Estimates from a network trained on simulations for materials that may not exist.

We ran ML-r2SCAN+rVV10 and r2SCAN on Sr4Ta8Sb2Ru6S9O27 (Cmc21) and found that its electron polaron mass is 3.4 m_e.

When BaCu2PbS4 (P3121) is calculated with ML-r²SCAN, the electron polaron mass is 0.30 m_e.

We ran ML-r2SCAN+rVV10 and r2SCAN on CdSc2Te2Se2 (P1) and found that its electron polaron mass is 0.9 m_e.

We ran ML-r²SCAN on CuGa3P2S2 (P-4m2) and found that its electron polaron mass is 0.18 m_e.